Estimates, from a fitted model

# ML-estimated compression modulus [gigapascals]; ML-estimated heat of formation [eV/atom]
Y4Er2Mg3Si4Ge2 | 78, -0.78
Zr0.9P0.1 | 100, -0.45
CeBa2 [P6/mmm] | 12, 0.01
ZrSiS4 | 45, -1.3
SrCa3In2Co2P6 | 58, -0.9
CsAlMo2Se8 | 16, -0.68
Mg3TlBiTe2Se3 | 36, -0.8
VBiO3 | 140, -2.0
TiGeO4 | 220, -2.6
LaITe | 31, -1.8
Sc2CoO4 [I41/amd] | 180, -3.2
Ti0.3V0.7FeH1.9 | 160, -0.21
Ni5O4 | 180, -1.1
HoRh4As12 | 130, -0.53
Ca4B5PO14 | 100, -3.1
W5GeB2 | 320, -0.20